Predictions of a model fitted to DFT for materials that may not exist (not simulated directly):

ML-r²SCAN+rVV10 gives TiTaBi₂ (space group P4₂/nnm, #134) an imaginary part of the interband dielectric function at 5 eV of 11.6.

ML-r²SCAN+U gives Zn₂VO(PO₄)₂ (space group I4cm, #108) a highest LO phonon frequency at Γ of 1296 1/cm.